Machine-learned estimates follow: all values approximate what the named method would give, and none is a calculation or measurement. Some random noise has been added.

We consider substitutional Zn on the Si site where CoSi2 meets Si(110) (remark: an idealized interface), for which the ML-estimated DFT-r2SCAN segregation energy (energy change on moving the dopant from inside the semiconductor to its most stable interface site) is -1.3 eV.
Using ML-estimated DFT-r2SCAN, we find that the interfacial dopant segregation energy for B substituting for Si at the interface between VSi2 (CrSi2 type) and Si(110) (remark: an idealized interface) is -0.69 eV.
As for the Cd/Si(110) heterointerface hosting one C atom in an interstitial position (remark: an idealized interface), the best-site segregation energy with ML-estimated DFT-r2SCAN comes out at -1.5 eV.
ML-estimated DFT-r2SCAN predicts the dopant segregation energy for interstitial Co located at the Ge(110)/Fe boundary (remark: an idealized interface) to be -1.8 eV.
For a system consisting of the Mg/Si(111) heterointerface hosting the Ta interstitial (remark: an idealized interface), the ML-estimated DFT-r2SCAN interfacial segregation energy is -1.3 eV.
ML-estimated DFT-r2SCAN | Sn at a site normally held by Si located at the Si(100)/Ti2Ga3 boundary (remark: an idealized interface) | segregation energy (minimum dopant energy over interface sites minus its energy within the semiconductor) | 0.1 eV
Evaluating the bulk-to-interface transfer energy (dopant energy at the best interface site minus that in the semiconductor) for the Se-on-Ge substitution placed at the CoSi-on-Ge(100) interface (remark: an idealized interface) with ML-estimated DFT-r2SCAN gives -1.84 eV.
The segregation energy that ML-estimated DFT-r2SCAN assigns to one Hf atom in an interstitial position at the boundary between Si(110) and a film of IrSi (remark: an idealized interface) is -2.80 eV.
The segregation energy (minimum dopant energy over interface sites minus its energy within the semiconductor) obtained with ML-estimated DFT-r2SCAN for N substituting for Si at the junction of LaB6 (relaxed from COD 2104747) and Si(111) (remark: an idealized interface) is -2.40 eV.
With the ML-estimated DFT-r2SCAN functional, the segregation energy (minimum dopant energy over interface sites minus its energy within the semiconductor) for the C_Ge substitutional defect at the buried interface of Pd2Si-covered Ge(111) (remark: an idealized interface) works out to -1.0 eV.
Density functional theory with ML-estimated DFT-r2SCAN puts the segregation energy per atom (most stable interface position minus a position inside the semiconductor) for the Mo interstitial at the interface of Si(111) with an overlayer of PtIn2 (remark: an idealized interface) at about -2.2 eV.
ML-estimated DFT-r2SCAN | Al on a host lattice site in the interfacial region of Bi (arsenic type)/Si(100) (remark: an idealized interface) | segregation energy (best interface site versus semiconductor bulk, negative values favour pile-up) | -1.1 eV
In ML-estimated DFT-r2SCAN, the interface segregation energy (referenced to the dopant inside the semiconductor, negative if the best interface site attracts it) associated with one Zn atom in place of a host Si atom at the SiGe(110) face beneath a layer of ErAu (remark: an idealized interface) is -1.0 eV.
Method: ML-estimated DFT-r2SCAN; property: segregation energy; structure: interstitial O at the plane of contact between Nb2Se and Si(100) (remark: an idealized interface); value: about -1.71 eV.
The ML-estimated DFT-r2SCAN segregation energy (energy change on moving the dopant from inside the semiconductor to its most stable interface site) for a single Zr interstitial at the interface of SiGe(110) with an overlayer of Pt2Si (remark: an idealized interface) is -2.18 eV.
With the ML-estimated DFT-r2SCAN functional, the interface segregation energy for an interface between a-Al2Mg2O5 and Si(100) containing Bi occupying one Si site (remark: an idealized interface; a learned potential made the glass) works out to -1.07 eV.
Density functional theory with ML-estimated DFT-r2SCAN puts the best-site segregation energy for C on the Si sublattice at the buried interface of a-HfTiO4-covered Si(100) (remark: an idealized interface; a learned potential made the glass) at -0.9 eV.
Going by ML-estimated DFT-r2SCAN, the minimum segregation energy (interface minus semiconductor interior, at the most favourable site) for the a-Si0.7Ge0.3O2/Si(100) interface with interstitial Zn (remark: an idealized interface; a learned potential made the glass) should be -2.65 eV.
